Surrogate-model predictions

ML-r2SCAN+rVV10 run on magnesium iodide (0001) on a calcium selenide (100) substrate finished: work of separation = 0.19 J/m²
ML-r2SCAN+rVV10 run on R-3m B13C2(0001) on C2/c Nb2O5(100) (remark: this method failed a lab check: work of separation) finished: work of separation = 3.01 J/m²